Crystal	Symmetry	Functional	Estimated bandgap energy [eV]
C2H4N8O6	P-1	ML-r²SCAN+rVV10	3.15